Machine-learning estimates, not calculations

Compound	Space group	Case	Method	Remark	Result
InP	F-43m	C migration by the vacancy mechanism, zinc-blende, on P's site, paired with a vacancy of P, charge 0	surrogate r2SCAN	-	migration barrier 2.23 eV
diamond cubic Si	Fd3̄m, cubic	Au_Si–Be_Si pair	ML-HSE06	shallow levels aren't counted	(-1/-2) charge transition level above the VBM 0.97 eV
polar orthorhombic HfO₂	-	V_O-mediated Se_O diffusion, charge state 0	surrogate r2SCAN	-	migration barrier 2.85 eV
zircon-type HfSiO₄	-	Fe interstitial migration, charge state +2	ML-estimated HSE06	-	migration barrier 0.57 eV
4H-SiC	-	V_Si-mediated Au_Si diffusion, charge state +1	surrogate r2SCAN	-	migration barrier 4.22 eV
alpha-Al₂O₃	-	Ca_Al–Hf_Al pair	surrogate HSE06	-	pair binding energy for neutral pair from neutral constituents (positive if bound) 6.5 eV
C	Fd3̄m, cubic	As_C–Fe_C pair	ML-estimated HSE06	-	pair binding energy for (As_C–Fe_C)• from As_C• + Fe_C× (positive if bound) -0.25 eV
Si2N2O	Cmc21	Fe on Si's site next to Sn on Si's site	estimated HSE06	shallow levels aren't counted	(-2/-4) charge transition level above the VBM 5.87 eV
Ge-I	-	As_Ge–Te_Ge pair	surrogate HSE06	-	pair binding energy for (As_Ge–Te_Ge)••• from As_Ge• + Te_Ge•• (positive if bound) -0.86 eV
wurtzite GaN	-	O_N–Gaᵢ pair	ML-estimated HSE06	shallow levels aren't counted	(+2/+1) charge transition level below the CBM 0.7 eV
sphalerite-type CdTe	-	N_Te–Feᵢ pair	ML-HSE06	shallow levels aren't counted	(0/-1) charge transition level above the VBM 1.32 eV
zinc blende GaAs	-	Hᵢ–Niᵢ pair	ML-predicted HSE06	-	pair binding energy for (Hᵢ–Niᵢ)• from Hᵢ• + Niᵢ× (positive if bound) 0.39 eV
wurtzite AlN	P63mc	Mn on Al's site next to Sn on Al's site	surrogate HSE06	-	pair binding energy for (Mn_Al–Sn_Al)′′ from Mn_Al′ + Sn_Al′ (positive if bound) -0.21 eV
hexagonal BN	-	Cl_N–Ge_B pair	ML-predicted HSE06	-	pair binding energy for (Cl_N–Ge_B)••• from Cl_N•• + Ge_B• (positive if bound) -1.64 eV
bixbyite Sc₂O₃	-	Fe interstitial migration, charge state 0	ML-estimated HSE06	-	migration barrier 0.75 eV
cubic Y2O3	Ia-3	Hf on Y's site next to interstitial C	estimated HSE06	-	pair binding energy for neutral pair from neutral constituents (positive if bound) 2.29 eV